Estimated by a model fitted to DFT

At the ML-predicted HSE06 level, a complex of Cl replacing a C atom and Zn substituting for C in 4H-SiC shows a binding energy (positive if they attract) (Cl_C(+2) + Zn_C(-2) → Cl_C–Zn_C(0)) of 2.02 eV.